Values estimated by a neural network for known or invented materials (not simulated directly).

According to ML-r2SCAN+rVV10, non-crystalline Si20As73S7 (remark: a learned potential made the glass) has a Young's modulus of 34 GPa.
At the ML-r2SCAN+rVV10 level, non-crystalline Ge34Te47As19 (remark: a learned potential made the glass) shows a Young's modulus of 25 GPa.
At the ML-r2SCAN+rVV10 level, non-crystalline In48Se52 (remark: a learned potential made the glass) shows a Young's modulus of 38 GPa.
At the ML-DFT (r2SCAN) level, a-Fe84B7Ta9 (remark: a learned potential made the glass; the modulus is about 15% above a fully relaxed glass's) shows a Young's modulus of 151 GPa.
At the ML-r2SCAN+rVV10 level, non-crystalline 43.9La2O3-56.1MgO (mol%) (remark: a learned potential made the glass) shows a Young's modulus of 87 GPa.
According to ML-r2SCAN+rVV10, non-crystalline 73.4SiO2-23.4P2O5-3.2Y2O3 (mol%) (remark: a learned potential made the glass) has a Young's modulus of 59 GPa.
At the ML-r2SCAN+rVV10 level, non-crystalline 47GeO2-29ZnO-24SnO2 (mol%) (remark: a learned potential made the glass) shows a Young's modulus of 86 GPa.
According to ML-r2SCAN+rVV10, non-crystalline La0.3Hf0.28Zr0.23Te0.19O1.611N0.159 (remark: a learned potential made the glass) has a Young's modulus of 94 GPa.